These calculated values have been blurred a little, so none is exact

monoclinic HfO2, Zr on the Hf sublattice in the first coordination shell of Ba on the Hf sublattice
functional: approximate HSE06
remark: the host may rearrange around Ba_Hf–Zr_Hf(0)
position of the 0/-2 level above the VBM: 1.8 eV